Neural-network predictions (not first-principles results).

We ran ML-r²SCAN with HSE06 band edges on an Ir<sub>2</sub>P contact on InP (110) (remark: this method failed a lab check) and found that its n-type Schottky barrier is 0.26 eV.
When TiAl2 on ZnSe(001) is calculated with ML-r²SCAN with HSE06 band edges (remark: this method failed a lab check), the n-type Schottky barrier is 0.90 eV.
When a LaRh<sub>3</sub> contact on Ge (110) is calculated with ML-r²SCAN with HSE06 band edges (remark: this method failed a lab check), the n-type Schottky barrier is 0.64 eV.
When a Pt<sub>2</sub>Sn<sub>3</sub> contact on ZnTe (001) is calculated with ML-r²SCAN with HSE06 band edges (remark: this method failed a lab check), the n-type Schottky barrier is 1.25 eV.